These calculated values have been blurred a little, so none is exact.

If you need the valence band offset ΔE$_{v}$ (positive if lower in LiH) for an orthorhombic ZnAs(001)/B1 LiH(100) junction, approximate r2SCAN+rVV10 with HSE06 band edges gives about 1.5 eV.
The short answer is that the approximate r2SCAN diffusion activation energy Q for vacancy-mediated vanadium diffusion on the Co sublattice in hcp Co is about 2.93 eV.
If approximate r2SCAN is used for the a-HfSiO$_{4}$–crystalline AgTi interface, with 2 interfacial O atoms per nm² (remark: a learned potential made the glass), the resulting unrelaxed W$_{ad}$ is 2.16 J m-2.
The table lists the approximate HSE06+SOC valence band offset ΔE$_{v}$ (positive if lower in AlAs) for the GaAs$_{1-x}$Sb$_{x}$ (x = 0.25)–AlAs heterointerface (substrate: GaAs(001)) as about 1.2 eV.
Our approximate HSE06 estimate of the E$_{b}$ for Fe$_{\mathrm{Ga}}^{0}$ + Zn$_{\mathrm{Ga}}^{-}$ ⇌ (Fe$_{\mathrm{Ga}}$–Zn$_{\mathrm{Ga}}$)$^{-}$ (positive means attraction) for Fe on Ga's site next to Zn on Ga's site in wurtzite GaN (P63mc) is 0.3 eV.
Approximate HSE06 | Au$_{\mathrm{i}}$ diffusion in corundum Al$_{2}$O$_{3}$ (singly negative) (remark: In r2SCAN a form with the displaced host atom further from the guest, or the host further rearranged, lies up to 0.1 eV below the lowest compact form) | three-dimensional migration energy | about 1.0 eV
Going by approximate r2SCAN, the migration barrier E$_{m}$ in the [0 1 0] direction for diffusion of the C$_{\mathrm{O}}$-Vac$_{\mathrm{O}}$ complex in zircon-type HfSiO$_{4}$ (doubly negative) (remark: At the highest saddle the closed shell isn't the lowest electronic state) should be about 3.82 eV.
Result for In substituting for Si in atomic layer 1 (site 1, coordinated by 1 Ti, 1 Ge and 3 Si) in sample 17 of an amorphous Ti$_{0.50}$(Si,Ge)0.50 contact on Si$_{0.5}$Ge$_{0.5}$, approximate r2SCAN (VASP, relaxed) level, segregation energy with respect to a bulk site: -0.71 eV.
Next is the complex formed by B replacing Ge and As replacing Si in zinc-blende Si$_{0.5}$Ge$_{0.5}$ (ordered alloy), where approximate HSE06 puts the E$_{b}$ for As$_{\mathrm{Si}}^{+}$ + B$_{\mathrm{Ge}}^{-}$ ⇌ (As$_{\mathrm{Si}}$–B$_{\mathrm{Ge}}$)$^{0}$ (positive means attraction) at about 0.0 eV.
When the InP–CdS heterointerface (substrate: InP(110)) is treated with approximate HSE06+SOC, the valence band offset ΔE$_{v}$ (positive if lower in CdS) is 1.07 eV.
The approximate r2SCAN+rVV10 with HSE06 band edges value of the conduction band offset ΔE$_{c}$ (positive if lower in MoTeSe) for the 2D heterostructure WTeS/MoTeSe is about -0.4 eV.
Using approximate r2SCAN, we find that the metastable acceptor ionization energy (-/0) for the complex formed by Nb replacing Hf and C replacing O in monoclinic HfO$_{2}$ (P2$_{1}$/c, monoclinic) is about 1.51 eV.
In the approximate r2SCAN description of gold containing dissolved hydrogen at 500 kelvin, the E$_{seg}$,min is -0.24 eV.
The approximate r2SCAN (VASP, unrelaxed, k points: 3) result for the change in electron Schottky barrier height of As_Si at the a-Ti$_{0.50}$Si$_{0.50}$/Si contact (plane 4, site 6, 4 Si neighbours, wide sample 6) is about -0.30 eV.
For the charge-state transition level (2-/0) referenced to the VBM for C on N's site next to Si on N's site in β-Si3N4 (P63/m), the approximate r2SCAN value is 4.00 eV.
